Estimated by a model fitted to DFT

compound, space group, system, theory, result
GeO2, -, "interstitial P atom with charge -1, rutile", ML-predicted r2SCAN, energy barrier for diffusion (excluding formation) 1.6 eV
germanium, -, Se on Ge moving with a neighbouring V_Ge carrying total charge +2, ML-r2SCAN, migration barrier 1.44 eV
Si3N4, P63/m, "In migration by the interstitial mechanism, β-phase, charge +3", ML-predicted HSE06, energy barrier for diffusion (excluding formation) 0.23 eV
HfO2, Pca21, "Cu migration by the interstitial mechanism, polar orthorhombic, charge -1", ML-predicted r2SCAN, kinetic barrier to long-range diffusion 1.11 eV
GaP, -, "-2 state of Zr on the Ga site paired with a Ga vacancy, zinc-blende", estimated HSE06, long-range migration barrier 2.2 eV
zinc-blende BAs, -, +1 state of Mo in interstitial configuration, estimated r2SCAN, rate-limiting migration barrier 2.45 eV
WSe2, -, "Be on interstitial sites in charge state +2, bulk 2H", surrogate r2SCAN, energy barrier for diffusion (excluding formation) 0.79 eV
ZnS, -, "vacancy-assisted Zr on Zn sites (with V_Zn) in the 0 charge state, zinc-blende", surrogate HSE06, activation energy for migration 1.62 eV
ZnSe, -, "interstitial Ge atoms carrying total charge 0, zinc-blende", estimated r2SCAN, migration barrier 0.65 eV
TiO2, P42/mnm, "Ta migration by the interstitial mechanism, rutile, charge +3", ML-predicted r2SCAN, activation energy for migration 1.76 eV
Y3Al5O12, Ia-3d, "selenium hopping via vacancies, garnet, on O's site, paired with a vacancy of O, charge 0", estimated HSE06, hopping barrier for long-range diffusion 3.93 eV
ZrO2, P42/nmc, "Te migration by the vacancy mechanism, tetragonal, on O's site, paired with a vacancy of O, charge 0", ML-HSE06, diffusion barrier 3.32 eV
AlAs, F-43m, "Mo migration by the interstitial mechanism, zinc-blende, charge +1", ML-predicted r2SCAN, hopping barrier for long-range diffusion 1.5 eV
Cu2O, Pn-3m, "mobile interstitial Mo in the +4 charge state, cuprite", ML-r2SCAN, rate-limiting migration barrier 0.92 eV
GaSb, -, "La interstitial in charge state +3, zinc-blende", ML-r2SCAN, rate-limiting migration barrier 1.3 eV
wurtzite BeO, -, In_i in charge state +1, estimated r2SCAN, hopping barrier for long-range diffusion 1.09 eV
ZnTe, F-43m, "W interstitial [+6], zinc-blende", estimated r2SCAN, migration enthalpy 1.94 eV
SiC, P63mc, "sulfur migration by the vacancy mechanism, 4H, on C's site, paired with a vacancy of C, charge -1", estimated HSE06, kinetic barrier to long-range diffusion 3.59 eV
CaF2, -, "Cu_Ca–V_Ca pair with charge -3, fluorite-type", ML-predicted r2SCAN, kinetic barrier to long-range diffusion 1.7 eV
cubic BN, -, Ru atom at an interstitial site [+3], estimated r2SCAN, rate-limiting migration barrier 2.86 eV
wurtzite GaN, -, substitutional Re on the Ga sublattice diffusing with a Ga vacancy in charge state -4, ML-predicted r2SCAN, diffusion barrier 2.35 eV